Q: What does ML-r2SCAN give for Mg<sub>4</sub>Pd<sub>3</sub>Sb [R-3m]?
A: The interband imaginary permittivity ε″ at 0.75 eV is 47.2.

Q: What does ML-r2SCAN give for Ag<sub>6</sub>MnNb [P4/mmm]?
A: The interband imaginary permittivity ε″ at 0.75 eV is 48.9.